Ba2CdP2H4O10 is characterized by a room-temperature ML-estimated index n of 1.63.

Li2CdO5S is characterized by a room-temperature ML-estimated index n of 1.64.

Ag2BaNClSO4 is characterized by a room-temperature ML-estimated index n of 1.82.

BaSrCaBr6 (#225) is characterized by a room-temperature ML-estimated index n of 1.73.